{"compound": "trigonal NiAl2Se4", "space_group": "#164", "method": "ML-r²SCAN+rVV10", "V/N [Å³ per atom]": 22}